Estimates, from a fitted model

ML-estimated atomic volume Ω [Å³]:
CuAgCl3O9 (P-1, no. 2) | 14.3
Ba4BiRuO8 (Cmmm, no. 65) | 17.0
SrCuSi4S10 | 23
P4/mbm TbB2Si2 | 13.5
KZn7 | 18.3
Na2KNiO2 | 16.6
YbAs2H17C6NO13 | 10.2
NdMoH3Si5SO8 | 14.8
CsH12C4S2I3O2 | 16.3
LiAg3Te2 | 23
tellurium(II) iodide | 40
Sr3V3BrO10 | 15.7
Li0.98Ag0.02F (Fm-3m, no. 225) | 8.3
GaSH2C3NCl3 | 18.4
AlAgAs0.04P1.96S6 | 21
Sb2MoAs2H10O4 | 13.2
Cd2InCl7 | 26
CaSi4WN10 | 13.2
LaHC3O6 (Pna2_1, no. 33) | 11.8
KTbSb4Se12 | 28
TiGe3H10 | 12.0
NiH5C6NCl | 11.6
NbPFe | 12.9
Nd2MgMoO6 (P-1, no. 2) | 12.3